{"formula": "C21H24O11", "sg": "P1", "case": "(100) surface, from the bulk band edges", "xc": "ML-DFT-r2SCAN", "IP [eV]": 5.80}
{"formula": "Tl₂Ag₂Hf₃Se₈(201̄)", "sg": "#12", "case": "from the bulk band edges", "xc": "ML-DFT-HSE06", "IP [eV]": 4.79}
{"formula": "VWReS₆(101̄0)", "sg": "#176", "case": "from the bulk band edges", "xc": "ML-r2SCAN+rVV10", "IP [eV]": 5.26}
{"formula": "Be₄ThN₄(001)", "sg": "#125", "case": "from the bulk band edges", "xc": "ML-DFT-HSE06", "IP [eV]": 3.34}
{"formula": "SnGeSiS6", "sg": "P21/c", "case": "(100) surface, from the bulk band edges", "xc": "ML-DFT-HSE06", "IP [eV]": 7.03}
{"formula": "Mg₂InO₃F(100)", "sg": "#129", "case": "from the bulk band edges", "xc": "ML-DFT-HSE06", "IP [eV]": 6.43}
{"formula": "MgSrO₂(101̄7)", "sg": "#166", "case": "from the bulk band edges", "xc": "ML-DFT-r2SCAN", "IP [eV]": 3.72}
{"formula": "AlNbO₄(010)", "sg": "#36", "case": "from the bulk band edges", "xc": "ML-DFT-r2SCAN", "IP [eV]": 8.08}
{"formula": "SrRb₆F₁₂(0001)", "sg": "#166", "case": "from the bulk band edges", "xc": "ML-DFT-r2SCAN", "IP [eV]": 6.56}
{"formula": "Cd₂Ge₂As₃P(011)", "sg": "#5", "case": "from the bulk band edges", "xc": "ML-r2SCAN+rVV10", "IP [eV]": 4.78}
{"formula": "Pr2Cu2O5", "sg": "Pbam", "case": "(110) surface, from the bulk band edges", "xc": "ML-DFT-HSE06", "remark": "4f levels left out", "IP [eV]": 4.99}
{"formula": "Cs₂ZnSiTe₂Se₂(010)", "sg": "#42", "case": "from the bulk band edges", "xc": "ML-DFT-HSE06", "IP [eV]": 3.59}
{"formula": "ZnV2O6", "sg": "I4/mmm", "case": "(001) surface, from the bulk band edges", "xc": "ML-r2SCAN+U", "IP [eV]": 7.91}
{"formula": "Rb₂UTe₂O₁₀(100)", "sg": "#12", "case": "from the bulk band edges", "xc": "ML-DFT-r2SCAN", "IP [eV]": 4.62}
{"formula": "K₆CdTe₄(101̄0)", "sg": "#186", "case": "from the bulk band edges", "xc": "ML-DFT-r2SCAN", "IP [eV]": 3.34}
{"formula": "SrP₈N₁₄(130)", "sg": "#63", "case": "from the bulk band edges", "xc": "ML-DFT-r2SCAN", "IP [eV]": 6.26}